# ML estimates for materials that may not exist (not calculations)

When Cs₂TeSeS (P4₁22, tetragonal) is calculated with ML-r2SCAN+rVV10, the electron effective mass m* is 0.55 m₀.
When a Mg/diamond(100) Schottky junction is calculated with ML-r2SCAN with HSE06 band edges (remark: this method failed a lab check), the φBn is 4.47 eV.
We ran ML-r2SCAN+rVV10 with HSE06 band edges on the P6₃mc ZnO(11-20)/Pnma SrI₂(100) heterointerface and found that its VBO (ZnO relative to SrI₂) is -0.65 eV.
We ran ML-r2SCAN+U on Ni₄Y₇LuF₃₂ (Cm, monoclinic) and found that its electron effective mass m* is 32 m₀.